Surrogate-model predictions (not simulated directly).

[ML-DFT (r2SCAN)] Pb4MgSeS4 (I4/m): clamped-ion dielectric permittivity ε(∞) = 11.4
[ML-DFT (r2SCAN)] NaAsF6 (R-3) (remark: without LO-TO splitting): highest-frequency Γ mode without LO–TO splitting = 686 1/cm
[ML-r2SCAN+rVV10] Na3NbS4 (Cc): predicted band gap Eg = 2.41 eV
[ML-r2SCAN and r2SCAN+rVV10] BaYCuSe3 (Pnma): εs = 13.6
[ML-r2SCAN+rVV10] Ba3Al3Ga4P9 (P-42m): directionally averaged lattice thermal conductivity κl at room temperature for a monoisotopic composition (Peierls–Boltzmann equation, r2SCAN) = 4.1 W/(m K)
[ML-r2SCAN, quasi-harmonic to first order] YPdGe (P63mc): mean linear thermal expansion coefficient at room temperature from r2SCAN = 12.4 ppm/K
[ML-DFT (r2SCAN)] Pd9Pt2Ag (P4/mmm): compression modulus = 187 GPa
[ML-DFT (PBEsol)] CsAg2Se2 (P4/mmm): compression modulus = 29.6 GPa
[ML-DFT (r2SCAN)] YPt2In5 (112) (Immm): WF = 4.16 eV
[ML-DFT (r2SCAN)] Ga2In3Si (21-31) (R-3m): WF = 4.03 eV
[ML-r2SCAN with HSE06 band edges] Sr5Mo2N7 (P-1), C substituting for N (remark: further charges may be stable): donor level (+/0) above Ev = 0.22 eV
[ML-r2SCAN with HSE06 band edges] MgPd on CdSe(0001) (remark: this method failed a lab check): ΦBn = -0.27 eV